Learned estimates of DFT results for real and hypothetical materials (not first-principles results):

Within ML-r2SCAN meta-GGA, CeCoGe3 in I4mm is found to have a ħω_p of 2.68 eV. Within ML-r2SCAN meta-GGA, monoclinic Cu4STe2 in C2/m is found to have a ħω_p of 2.77 eV. tetragonal In4RhTe in P4/mmm was studied in an ML model of the bands' velocities (r2SCAN, with PBEsol's spin-orbit correction), where its r2SCAN plasma frequency equals 4.56 eV. Within ML-r2SCAN meta-GGA, rhombohedral CuGa2La6Pt2Si4 in R3m is found to have a ħω_p of 2.03 eV. cubic CoIrTaZn in F-43m was studied in ML-r2SCAN meta-GGA, where its ħω_p equals 3.23 eV. orthorhombic Ga4NiRu3 in Pmmm was studied in ML-r2SCAN+rVV10, where its ħω_p equals 5.15 eV. hexagonal As2CaNi2Zr in P6_3/mmc was studied in ML-r2SCAN meta-GGA, where its ħω_p equals 3.15 eV. cubic GeTiZr3 in Pm-3m was studied in ML-r2SCAN, from the Fermi surface, where its average plasma frequency equals 3.29 eV. LiZn6Cu2Ni18 in P-62m was studied in ML-r2SCAN meta-GGA, where its ħω_p equals 4.15 eV. triclinic Ca9CuPd2 in P-1 was studied in ML-r2SCAN meta-GGA, where its ħω_p equals 2.80 eV. hexagonal C3Nb4P in P6_3/mmc was studied in ML-r2SCAN meta-GGA, where its ħω_p equals 4.03 eV. Within ML-r2SCAN meta-GGA, LiCaAu5 in I-4m2 is found to have a ħω_p of 5.10 eV. cubic PbPtTi6 in Pm-3 was studied in ML-r2SCAN meta-GGA, where its ħω_p equals 2.22 eV. Within ML-r2SCAN meta-GGA, orthorhombic NdPbRh in Pnma is found to have a ħω_p of 3.03 eV. Within ML-r2SCAN meta-GGA, Ag2SbSnO4 in R3m is found to have a ħω_p of 3.33 eV. Within ML-r2SCAN meta-GGA, monoclinic Fe3Ga11Hf3In6Sn3 in C2/m is found to have a ħω_p of 2.66 eV.